FeNiGe (P$\bar{6}$2m) by ML-r2SCAN -> ρλ 28.4 ×10⁻¹⁶ Ω m²
Al$_3$Ti$_4$Ta$_2$NbO$_{20}$ (R$\bar{3}$m) by ML-r²SCAN+U -> hole density-of-states effective mass 3.36 m0